## Nb3Pb/AlSb(001)
ML-r2SCAN with HSE06 band edges results
remark: this method failed a lab check
electron barrier: 0.99 eV

## AuGa2/Si(110), with segregated Zr
ML-r2SCAN with HSE06 band edges results
remark: this method failed a lab check
electron barrier: 0.53 eV

## ScB12/ZnO(000-1)
ML-r2SCAN with HSE06 band edges results
remark: this method failed a lab check
electron barrier: -0.13 eV

## PdIn on Ge(110)
ML-r2SCAN with HSE06 band edges results
remark: this method failed a lab check
electron barrier: 0.62 eV